These calculated values have been blurred a little, so none is exact

At the approximate HSE06 level, an extra N atom between lattice sites directly beside an extra N atom between lattice sites in monoclinic HfO2 (remark: the host may rearrange around N_i–N_i(-4); N_i–N_i(-4) may not be converged; N_i(-3) can rearrange into a lower defect; the host may rearrange around N_i(-3); N_i can rearrange into a lower defect) shows a binding energy of the complex formed via N_i(-3) + N_i(-1) → N_i–N_i(-4) of 1.17 eV.